Surrogate-model predictions

hexagonal Tm (0001) on a tetragonal AuI (001) substrate by estimated r2SCAN+rVV10 (remark: this method failed a lab check: work of separation) → work of separation 1.82 J m-2
La2O3 (0001) with a CoAl (110) overlayer by estimated r2SCAN+rVV10 (remark: this method failed a lab check: a work of adhesion's change between two substrates) → work of separation 1.05 J m-2
cubic Mo3Si (111) on a rhombohedral Pt2Te3 (0001) substrate by estimated r2SCAN+rVV10 → work of separation 2.27 J m-2
face-centered cubic Au (100) on a P-AuBr (001) substrate by estimated r2SCAN+rVV10 (remark: this method failed a lab check: work of separation) → work of separation 0.46 J m-2
I4/mmm VNi3(001) on P2/c ScTaO4(110) by estimated r2SCAN+rVV10 (remark: this method failed a lab check: work of separation) → work of separation 1.77 J m-2
tetragonal CoSn2 (101) on a 4H SiC (11-20) substrate by estimated r2SCAN+rVV10 (remark: this method failed a lab check: work of separation) → work of separation 2.03 J m-2
hexagonal Ti (0001) on a monoclinic TaAs2 (10-1) substrate by estimated r2SCAN+rVV10 → work of separation 3.94 J m-2
I-42m NiSi3P4(100) on Pna21 CdP2(010) by estimated r2SCAN+rVV10 → work of separation 1.26 J m-2
Pm-3n Nb3Sn(110) on P63/mmc Nb2AlC(0001) by estimated r2SCAN+rVV10 → work of separation 4.43 J m-2
hexagonal Ta5N6 (0001) on a cubic ZrB12 (111) substrate by estimated r2SCAN+rVV10 → work of separation 4.15 J m-2
cubic SrZrO3 (100) on a hexagonal MoTe2 (0001) substrate by estimated r2SCAN+rVV10 → work of separation 0.48 J m-2
NiAs-type RhTe (10-10) on an orthorhombic GdScO3 (110) substrate by estimated r2SCAN+rVV10 (remark: this method failed a lab check: work of separation) → work of separation 0.61 J m-2